{"formula": "monoclinic LiCuAlBS4", "sg": "Pc, monoclinic", "xc": "ML-r²SCAN", "formation energy from the elements [eV atom⁻¹]": -0.93}